Formula & Space group & System & Functional & Remark & Result \\
\hline
β-In0.5Al0.5GaO3/β-Ga1.75Al0.25O3, strained to β-AlIn0.5Ga0.5O3 (010) & - & - & an ML model of a dielectric-dependent hybrid + spin-orbit coupling & this method failed a lab check & electron barrier from the first layer into the second 0.3 eV \\
SrTi0.5Hf0.5O3/PbHfO3, strained to K0.5Ag0.5TaO3 (001) & - & - & an ML model of a dielectric-dependent hybrid + spin-orbit coupling & this method failed a lab check & electron barrier from the first layer into the second -0.6 eV \\
WC-type ZrTe (11-20) on pyrochlore Lu2Sn2O7 (110) & - & - & ML-r²SCAN+rVV10 with HSE06 band edges & this method failed a lab check & electron barrier 0.7 eV \\
Ni(001) on Ta2O5(100) (B-type pentoxide structure) & - & - & ML-r²SCAN+rVV10 & this method failed a lab check & work of separation 1.5 J/m² \\
(1 0 0)-oriented Sc3MgAg4 surface & Im-3m, no. 229 & - & ML-r²SCAN & - & surface energy 1.3 J/m2 \\
Im-3m Na(110) on Ia-3 Gd2O3(110) & - & - & ML-r²SCAN+rVV10 with HSE06 band edges & this method failed a lab check; 4f levels left out & electron barrier 1.2 eV \\
PdHgSBr & Pcca & - & ML-r²SCAN & - & electron effective mass 0.7 m_e \\
GaSb (110) covered by Mn5Ge3 & - & - & ML-r²SCAN & - & interface energy 2.1 J/m² \\
Im-3m Mo(110) on I-42d AgAlTe2(101) & - & - & ML-r²SCAN+rVV10 with HSE06 band edges & this method failed a lab check & electron barrier 1.1 eV \\
Ge–Sb–S glass (23 at.% Ge, 36 at.% Sb and 41 at.% S) & - & - & ML-r²SCAN with HSE06's shift & a learned potential made the glass; this method failed a lab check & predicted Tauc gap 0.6 eV \\
AgPtO(PO4) & C2/c, no. 15 & at 300 kelvin & ML-r²SCAN & - & isotopically pure lattice thermal conductivity 3.2 W/(m K) \\
Mg4AlIn3Te6Se2S2 & C2, no. 5 & - & ML-r²SCAN & - & shear modulus 15 GPa \\
(1 0 2)-oriented La7Ni16 surface & I-42m, no. 121 & - & ML-r²SCAN & - & work function 2.9 eV \\
Zr8FeGe3 & C222, no. 21 & - & ML-r²SCAN & - & predicted band gap 0.0 eV \\
LaAl38V7Zn14Fe2 & P2_1/m, no. 11 & - & ML-r²SCAN & - & plasma frequency 2.0 eV \\
KNb0.5Ta0.5O3/NaNbO3, strained to BaZr0.25Ge0.75O3 (001) & - & - & an ML model of a dielectric-dependent hybrid + spin-orbit coupling & this method failed a lab check & hole barrier from the first layer into the second -0.1 eV \\